According to ML-r2SCAN, a-ZrO<sub>2</sub> covered by AlCa (remark: a learned potential made the glass) has a W<sub>sep</sub> (unrelaxed) of 2.7 J/m^2.
According to ML-r2SCAN, a-HfO<sub>2</sub> covered by crystalline W<sub>3</sub>YN<sub>4</sub> (remark: a learned potential made the glass) has a W<sub>sep</sub> (unrelaxed) of 2.1 J/m^2.
According to ML-r2SCAN, a-HfO<sub>2</sub> covered by Ta<sub>3</sub>Mn (remark: a learned potential made the glass) has a W<sub>sep</sub> (unrelaxed) of 3.3 J/m^2.
At the ML-r2SCAN level, a-Al<sub>2</sub>O<sub>3</sub> covered by crystalline W<sub>3</sub>Al, interfacial oxygen 4.5 nm⁻² (remark: a learned potential made the glass) shows a W<sub>sep</sub> (unrelaxed) of 2.1 J/m^2.
According to ML-r2SCAN, a-ZrO<sub>2</sub> covered by Cu<sub>3</sub>Ca (remark: a learned potential made the glass) has a W<sub>sep</sub> (unrelaxed) of 2.4 J/m^2.
At the ML-r2SCAN level, a-HfO<sub>2</sub> covered by crystalline MoW (remark: a learned potential made the glass) shows a W<sub>sep</sub> (unrelaxed) of 2.6 J/m^2.
At the ML-r2SCAN level, a-ZrO<sub>2</sub> covered by crystalline Zn<sub>3</sub>Hf, interfacial oxygen 7 nm⁻² (remark: a learned potential made the glass) shows a W<sub>sep</sub> (unrelaxed) of 3.9 J/m^2.
According to ML-r2SCAN, a-SiO<sub>2</sub> covered by Nb<sub>3</sub>Lu (remark: a learned potential made the glass) has a W<sub>sep</sub> (unrelaxed) of 2.8 J/m^2.
At the ML-r2SCAN level, a-SiO<sub>2</sub> covered by In<sub>3</sub>Ni (remark: a learned potential made the glass) shows a W<sub>sep</sub> (unrelaxed) of 0.0 J/m^2.
At the ML-r2SCAN level, a-HfO<sub>2</sub> covered by Ti<sub>3</sub>V (remark: a learned potential made the glass) shows a W<sub>sep</sub> (unrelaxed) of 4.2 J/m^2.
At the ML-r2SCAN level, Si3Bi on amorphous SiO2 (remark: a learned potential made the glass) shows a W<sub>sep</sub> (unrelaxed) of 0.3 J/m^2.
At the ML-r2SCAN level, a-ZrO<sub>2</sub> covered by TiZn (remark: a learned potential made the glass) shows a W<sub>sep</sub> (unrelaxed) of 3.0 J/m^2.
According to ML-r2SCAN, OsRu on amorphous HfO2 with 2 O/nm² between them (remark: a learned potential made the glass) has a W<sub>sep</sub> (unrelaxed) of 2.1 J/m^2.
At the ML-r2SCAN level, a-HfO<sub>2</sub> covered by Ru<sub>3</sub>Ag (remark: a learned potential made the glass) shows a W<sub>sep</sub> (unrelaxed) of 1.0 J/m^2.
According to ML-r2SCAN, a-HfSiO<sub>4</sub> covered by Ca<sub>3</sub>Ti, interfacial oxygen 2 nm⁻² (remark: a learned potential made the glass) has a W<sub>sep</sub> (unrelaxed) of 2.8 J/m^2.
At the ML-r2SCAN level, largely disordered PbTi on amorphous HfO2 with 2 O/nm² between them (remark: a learned potential made the glass) shows a W<sub>sep</sub> (unrelaxed) of 2.6 J/m^2.
At the ML-r2SCAN level, a-Al<sub>2</sub>O<sub>3</sub> covered by AuCu (remark: a learned potential made the glass) shows a W<sub>sep</sub> (unrelaxed) of 0.8 J/m^2.
According to ML-r2SCAN, Ir3Zn on amorphous HfSiO4 with 7 O/nm² between them (remark: a learned potential made the glass) has a W<sub>sep</sub> (unrelaxed) of 1.5 J/m^2.
At the ML-r2SCAN level, Os3Mn on amorphous Al2O3 (remark: a learned potential made the glass) shows a W<sub>sep</sub> (unrelaxed) of 1.8 J/m^2.
At the ML-r2SCAN level, a-SiO<sub>2</sub> covered by Ti<sub>3</sub>Sb (remark: a learned potential made the glass) shows a W<sub>sep</sub> (unrelaxed) of 0.8 J/m^2.
At the ML-r2SCAN level, a-Al<sub>2</sub>O<sub>3</sub> covered by largely disordered Ta<sub>3</sub>Sr (remark: a learned potential made the glass) shows a W<sub>sep</sub> (unrelaxed) of 3.6 J/m^2.
According to ML-r2SCAN, a-SiO<sub>2</sub> covered by Ti<sub>3</sub>Be (remark: a learned potential made the glass) has a W<sub>sep</sub> (unrelaxed) of 3.3 J/m^2.
At the ML-r2SCAN level, MnHf on amorphous SiO2 (remark: a learned potential made the glass) shows a W<sub>sep</sub> (unrelaxed) of 2.6 J/m^2.
At the ML-r2SCAN level, crystalline CrTa on amorphous HfO2 with 4.5 O/nm² between them (remark: a learned potential made the glass) shows a W<sub>sep</sub> (unrelaxed) of 3.1 J/m^2.